Output of a DFT surrogate.

| Compound | Space group | System | Functional | Remark | Formation energy for E$_{F}$ in the middle of the band gap [eV] |
|---|---|---|---|---|---|
| Bi$_{2}$Te$_{2}$S | R$\bar{3}$m, no. 166 | Se substituting for S (SeS), defect formation energy minimized over growth conditions | ML-r2SCAN+rVV10 with HSE06 band edges | further charges may be stable | 0.13 |
| Cu2BeSiS4 | I-42m | Sb on Si's site, in the growth that favours it most | ML-r2SCAN with HSE06 band edges | further charges may be stable | 1.88 |